Sr₀.₅Pb₀.₅Zr₀.₂₅Ti₀.₇₅O₃/BaZrₓSn₁₋ₓO₃ (x = 0.75) heterojunction, (001) orientation, at the in-plane lattice constant of KNbO₃
functional: an ML model of a dielectric-dependent hybrid+SOC
remark: this method failed a lab check
hole barrier from the first layer into the second: 1.3 eV